Values estimated by a neural network for materials that may not exist

## SrBaZnSbP (Cmc2₁, orthorhombic), at 300 K
ML-r2SCAN+rVV10 results
lattice thermal conductivity κ_l in the absence of isotopic disorder: 1.81 W/(m·K)

## CoRe2O8 (P-3m1)
ML-PBEsol+U results
static k value: 5.33

## Al(001) on Y2O3(110) (bixbyite structure)
ML-r2SCAN+rVV10 with HSE06 band edges results
n-type Schottky barrier height: 1.54 eV

## PbVO₄ (P2₁/c, monoclinic)
ML-r2SCAN+U results
bulk modulus K: 59 GPa

## CaCd₂P₂ (P3̄m1, trigonal)
ML-r²SCAN results
remark: without LO-TO splitting
highest phonon wavenumber at q = 0 (without LO–TO splitting): 262 cm⁻¹

## NbNi₄Co(110) surface (F4̄3m, cubic)
ML-r²SCAN results
surface energy: 2.58 J m-2

## potassium tetrafluorochlorate(III) (I4/mcm, tetragonal)
ML-r²SCAN results
remark: without LO-TO splitting
highest phonon wavenumber at q = 0 (without LO–TO splitting): 599 cm⁻¹

## YCo₃/Ge (111) Schottky contact
ML-r2SCAN with HSE06 band edges results
remark: this method failed a lab check
n-type Schottky barrier height: 0.40 eV

## Mg₂RuCu₃ (Cm, monoclinic)
ML-r²SCAN results
ΔH_f: 0.00 eV atom⁻¹

## interface of CdMgSe (Cd content 93.75%) with ZnTe grown on InP(001)
ML-HSE06 with spin–orbit coupling results
remark: this method failed a lab check
band offset VBM(Cd₀.₉₃₇₅Mg₀.₀₆₂₅Se) − VBM(ZnTe): -0.93 eV

## amorphous Si51Ge31Zr18 oxide
ML-r2SCAN+rVV10 results
remark: a learned potential made the glass
tensile modulus: 61 GPa

## RuRhAl₂(331) surface (Fm3̄m, cubic)
ML-r²SCAN results
surface energy: 2.66 J m-2

## Co₃Pt/a-ZrO₂ interface, interfacial oxygen 7 nm⁻²
ML-r²SCAN results
remark: a learned potential made the glass; this method failed a lab check
EWF: 5.44 eV

## Fe2SiPdH6 (Fm-3m)
ML-r²SCAN results
Drude plasma frequency: 3.19 eV

## Rb₂Te (111) on Sr₂Nb₂O₇ (010)
ML-r2SCAN+rVV10 results
remark: this method failed a lab check
W_sep: 0.45 J m-2

## yttrium orthoniobate (I4₁/a, tetragonal), point defect Sm_Y, in the growth that favours it most
ML-r2SCAN with HSE06 band edges results
remark: further charges may be stable
formation energy with the Fermi level at midgap: 0.08 eV

## WRe3N (Pmn21), (111) surface
an ML model of the study of adsorption in HSE06 (starting from r2SCAN's structures) results
HSE06-calculated chlorine adsorption energy ΔE_Cl: -2.00 eV

## ZnSnSbP (Cc)
ML-r2SCAN and r2SCAN+rVV10 results
high-frequency dielectric constant: 14.2

## AuZnSb (P1̄, triclinic)
ML-r²SCAN results
ρ(300 K): 31.2 μΩ-cm

## CuMgZnInSe₄ (I4̄, tetragonal)
ML-r2SCAN+rVV10 results
ΔH_f: -0.82 eV atom⁻¹

## Cd₂Ga₂O₅ (Pbca, orthorhombic)
ML-r²SCAN results
estimated E_g: 1.52 eV

## amorphous Ge69Ti31 oxide
ML-r2SCAN with HSE06's shift results
remark: a learned potential made the glass; this method failed a lab check
estimated optical band gap E_g from the Tauc plot: 4.74 eV

## Yb/Cd₂SeTe (001) Schottky contact
ML-r²SCAN results
interfacial energy σ: -3.57 J m-2

## Sc₂H₄Se₃S₃ (C2/c, monoclinic)
ML-r2SCAN+U+rVV10 and HSE06 results
static k value: 8.5